Surrogate-model predictions

{"compound": "gallium mononitride (GaN)", "system": "Cr–Co defect pair (Cr_i–Co_i)", "method": "estimated HSE06", "complex binding energy (positive if bound) for Co_i (q = +1) + Cr_i (q = +1) -> (Co_i-Cr_i) (q = +2) [eV]": 0.01}
{"compound": "monoclinic hafnium dioxide", "system": "N–K defect pair (N_i–K_Hf)", "method": "surrogate HSE06", "remark": "shallow levels aren't counted", "(-1/0) acceptor level above the valence band [eV]": 1.87}
{"compound": "ZnO", "space_group": "P63mc", "system": "Fe migration by the interstitial mechanism, wurtzite, charge +3", "method": "surrogate r²SCAN", "migration barrier [eV]": 0.82}
{"compound": "alpha-Al2O3", "space_group": "R-3c", "system": "B on Al's site next to Ge on Al's site", "method": "ML-predicted HSE06", "remark": "shallow levels aren't counted", "(-3/-1) transition level above the valence band [eV]": 7.4}
{"compound": "beta-carborundum", "system": "S–Au defect pair (S_Si–Au_Si)", "method": "surrogate HSE06", "complex binding energy (positive if bound) for neutral defects [eV]": 3.5}
{"compound": "anatase (titanium(IV) oxide)", "system": "C–C defect pair (C_Ti–C_O)", "method": "ML-HSE06", "complex binding energy (positive if bound) for C_O (q = -2) + C_Ti (q = 0) -> (C_O-C_Ti) (q = -2) [eV]": 1.61}
{"compound": "monoclinic zirconium oxide", "space_group": "P21/c, no. 14", "system": "Ni–Ga defect pair (Ni_Zr–Ga_Zr)", "method": "ML-HSE06", "complex binding energy (positive if bound) for Ga_Zr (q = -1) + Ni_Zr (q = -2) -> (Ga_Zr-Ni_Zr) (q = -3) [eV]": -0.04}
{"compound": "gallium monoarsenide (GaAs)", "system": "Cu–Sc defect pair (Cu_i–Sc_Ga)", "method": "ML-predicted HSE06", "complex binding energy (positive if bound) for Sc_Ga (q = 0) + Cu_i (q = -1) -> (Sc_Ga-Cu_i) (q = -1) [eV]": 0.23}
{"compound": "elemental silicon (Si)", "system": "Ni–H defect pair (Ni_i–H_i)", "method": "estimated HSE06", "remark": "shallow levels aren't counted", "(-1/+1) transition level below the conduction band [eV]": 0.51}
{"compound": "zinc-blende GaSb", "space_group": "F-43m", "system": "F on Sb's site next to F on Sb's site", "method": "surrogate HSE06", "complex binding energy (positive if bound) for F_Sb (q = 0) + F_Sb (q = 0) -> (F_Sb-F_Sb) (q = 0) [eV]": 1.16}
{"compound": "aluminium nitride (AlN)", "system": "Al-vacancy-assisted migration of Al-site Fe, q = -1", "method": "ML-predicted HSE06", "migration barrier [eV]": 2.75}
{"compound": "diamond (carbon)", "system": "Co–Sn defect pair (Co_i–Sn_C)", "method": "surrogate HSE06", "remark": "shallow levels aren't counted", "(0/+1) donor level above the valence band [eV]": 3.63}